Estimates, from a fitted model

# ML-estimated thermal conductivity [W/(cm K)]; ML-estimated characteristic Debye temperature [kelvin]; ML-estimated bulk modulus B [GPa]
orthorhombic Mg₀.₄₇Ba₀.₅₃GeN₂Yb₀.₀₂O₀.₀₃ (Pna2₁): 0.057, 485, 130
PrH₃(CS₂)₃: 0.0140, 236, 18.3
BeAl₁.₉₆Cr₀.₀₄O₄: 0.252, 1032, 239
Ba₃As₁.₇P₀.₃O₈: 0.0199, 334, 73
Cd₀.₉₂Ir₀.₀₈Sb: 0.0258, 189, 56
Rb₂AgBiBr₆: 0.00366, 139, 23.4
lithium aluminum disulfide: 0.104, 420, 50
Ho₁.₉₅In₀.₀₅O₃: 0.069, 393, 151